# Output of a DFT surrogate for known or invented materials

ML-HSE06 + spin-orbit coupling run on Si₀.₀₉₃₇₅Ge₀.₉₀₆₂₅/Al₀.₆₈₇₅Ga₀.₃₁₂₅P₀.₈₁₂₅Sb₀.₁₈₇₅ heterojunction on a (110) GaAs substrate (remark: this method failed a lab check) finished: hole barrier from the first layer into the second = 0.93 eV
ML-HSE06 + spin-orbit coupling run on cadmium selenide/Cd₀.₃₁₂₅Mg₀.₆₈₇₅Se₀.₅Te₀.₅ heterojunction on a (001) ZnTe substrate (remark: this method failed a lab check) finished: hole barrier from the first layer into the second = -0.18 eV
ML-r²SCAN+rVV10 run on a-Zn₀.₇₆In₀.₁₇Sn₀.₀₇O₁.₁₅₅ (remark: a learned potential made the glass) finished: formation energy = -1.60 eV/atom
ML-r2SCAN run on LaPd [Cmcm, No. 63], paired Pd-on-La and La-on-Pd antisites, charge: 0 finished: energy to exchange two nearby atoms = 3.62 eV